Output of a DFT surrogate for possibly hypothetical materials

We ran ML-DFT (r2SCAN) on the Si_O–O_Si double antisite in monoclinic YbSiO3 in C2/c, no. 15 (charge: 0) and found that its formation energy of a close antisite pair is 7.90 eV. We ran ML-r2SCAN+rVV10 on the Si_Ti–Ti_Si double antisite in monoclinic TiSiTe6 in C2/m, no. 12 (charge: 0) and found that its formation energy of a close antisite pair is 1.45 eV. We ran ML-DFT (r2SCAN) on the Al_Zn–Zn_Al double antisite in orthorhombic ZnPrAlO4 in Cmcm, no. 63 (charge: 0) and found that its formation energy of a close antisite pair is 0.67 eV. When Pd and Ir on each other's sites in La2IrPd in Amm2 (charge: 0) is calculated with ML-DFT (r2SCAN), the formation energy of a close antisite pair is 0.04 eV. When the Sn_Na–Na_Sn double antisite in triclinic Na2SnS2 in P-1, no. 2 (charge: 0) is calculated with ML-r2SCAN+rVV10, the formation energy of a close antisite pair is 1.29 eV. We ran ML-DFT (r2SCAN) on the C_N–N_C double antisite in monoclinic La6CO2N2 in C2/m, no. 12 (charge: 0) and found that its formation energy of a close antisite pair is 0.01 eV. We ran ML-DFT (r2SCAN) on Pd and O on each other's sites in Mg2Pd2AgO5 in P4/mbm (charge: 0) and found that its formation energy of a close antisite pair is 4.17 eV. We ran ML-DFT (r2SCAN) on As and Cu on each other's sites in Zn3Cu3As2 in P21 (charge: 0) and found that its formation energy of a close antisite pair is 1.42 eV. We ran ML-r2SCAN+rVV10 on the La_Te–Te_La double antisite in rhombohedral La4Te3 in R-3m, no. 166 (charge: 0) and found that its formation energy of a close antisite pair is 4.02 eV. We ran ML-DFT (r2SCAN) on Sc and Zn on each other's sites in Sc5Zr4Zn in P4/mmm (charge: 0) and found that its formation energy of a close antisite pair is 0.76 eV. When the Ba_Mn–Mn_Ba double antisite in orthorhombic Ba5Mn5O14 in Ama2, no. 40 (charge: 0) is calculated with ML-r2SCAN+U, the formation energy of a close antisite pair is 4.68 eV. We ran ML-DFT (r2SCAN) on the Ge_As–As_Ge double antisite in tetragonal Sc8GeAs5 in I-4, no. 82 (charge: 0) and found that its formation energy of a close antisite pair is 0.34 eV. We ran ML-DFT (r2SCAN) on Zn and W on each other's sites in W5Zn in Cmmm (charge: 0) and found that its formation energy of a close antisite pair is 1.36 eV. When the Ni_Zn–Zn_Ni double antisite in tetragonal Ni2Ru3Zn in P4/mmm, no. 123 (charge: 0) is calculated with ML-DFT (r2SCAN), the formation energy of a close antisite pair is -0.21 eV. When the Ni_Nb–Nb_Ni double antisite in orthorhombic NbNiAs in Pnma, no. 62 (charge: 0) is calculated with ML-DFT (r2SCAN), the formation energy of a close antisite pair is 2.55 eV. We ran ML-DFT (r2SCAN) on the Sr_W–W_Sr double antisite in orthorhombic SrW2O6 in Pbcn, no. 60 (charge: 0) and found that its formation energy of a close antisite pair is 4.50 eV. When the Ni_Zr–Zr_Ni double antisite in hexagonal ZrNi3 in P63/mmc, no. 194 (charge: 0) is calculated with ML-DFT (r2SCAN), the formation energy of a close antisite pair is 3.45 eV. We ran ML-DFT (r2SCAN) on the La_Ca–Ca_La double antisite in rhombohedral Ba6Ca5La5Al9Ge9 in R32, no. 155 (charge: 0) and found that its formation energy of a close antisite pair is 0.00 eV. We ran ML-DFT (r2SCAN) on the Mn_Ag–Ag_Mn double antisite in rhombohedral Mn9Fe6Cu10Ag15 in R-3m, no. 166 (charge: 0) and found that its formation energy of a close antisite pair is -0.10 eV. When the Cu_Si–Si_Cu double antisite in monoclinic Ta2CuSi in P21/m, no. 11 (charge: 0) is calculated with ML-DFT (r2SCAN), the formation energy of a close antisite pair is 0.99 eV. When the Sc_Te–Te_Sc double antisite in monoclinic ScGaTe3 in Cm, no. 8 (charge: 0) is calculated with ML-r2SCAN+rVV10, the formation energy of a close antisite pair is 4.38 eV. When the Ni_Sn–Sn_Ni double antisite in orthorhombic Er3NiSn2 in Pnma, no. 62 (charge: 0) is calculated with ML-DFT (r2SCAN), the formation energy of a close antisite pair is 1.85 eV. We ran ML-DFT (r2SCAN) on the Pd_Nb–Nb_Pd double antisite in tetragonal NbPd3 in I4/mmm, no. 139 (charge: 0) and found that its formation energy of a close antisite pair is 1.64 eV. We ran ML-DFT (r2SCAN) on Ga and Pd on each other's sites in Ca3Pd4Ga4 in I-43m (charge: 0) and found that its formation energy of a close antisite pair is 0.94 eV. We ran ML-DFT (r2SCAN) on the Au_Ru–Ru_Au double antisite in orthorhombic AuRu in Pnma, no. 62 (charge: 0) and found that its formation energy of a close antisite pair is 0.48 eV. When Rh and Si on each other's sites in RhSi in Pnma (charge: 0) is calculated with ML-DFT (r2SCAN), the formation energy of a close antisite pair is 3.22 eV. We ran ML-DFT (r2SCAN) on the W_Al–Al_W double antisite in monoclinic W2AlSi3 in C2, no. 5 (charge: 0) and found that its formation energy of a close antisite pair is 2.41 eV. When the Ta_Lu–Lu_Ta double antisite in orthorhombic Lu4Sc3Ta9 in Pnna, no. 52 (charge: 0) is calculated with ML-DFT (r2SCAN), the formation energy of a close antisite pair is 0.86 eV. We ran ML-r2SCAN+rVV10 on P and Mg on each other's sites in MgFe2P4 in Cmcm (charge: 0) and found that its formation energy of a close antisite pair is 2.93 eV. We ran ML-DFT (r2SCAN) on B and Y on each other's sites in SrYO(BO3) in Amm2 (charge: 0) and found that its formation energy of a close antisite pair is 4.67 eV. When the As_Tl–Tl_As double antisite in cubic Tl4As3N in P-43m, no. 215 (charge: 0) is calculated with ML-DFT (r2SCAN), the formation energy of a close antisite pair is 1.38 eV. When the Sn_Mg–Mg_Sn double antisite in tetragonal MgAgSn in I4/mmm, no. 139 (charge: 0) is calculated with ML-DFT (r2SCAN), the formation energy of a close antisite pair is 0.83 eV.